Estimates, from a fitted model

Columns: ML-estimated total thermal conductivity [W/(m K)]; ML-estimated Young's modulus E [GPa]
AlSiTe3 = 1.2 40.4
NaH2B5O9 = 2.3 58
Ba1.05La0.001F1.95 = 6.6 66
Ho3CdSiSb3P2 = 1.4 85
GaRbO2 = 4.2 85
Zn0.48Be0.52Se = 9 99
AuNi0.75Cu0.25Sn2 = 39 97
Ba4P2S = 0.73 48.7
Li2AgI3 = 0.41 14.8
Cs1.2Ag0.8ZrTeO6 = 1.2 128
Cr3CO11 = 2.5 28.5
WI4O = 0.9 28.4
Ti2.576Al1.284Ga0.08Si0.06 = 6.9 161
ZnSnP0.6As1.4 = 2.9 87
Fe2Gd2Ge6O21Yb2 = 3.7 143
Cs5SiSb3 = 0.54 15.5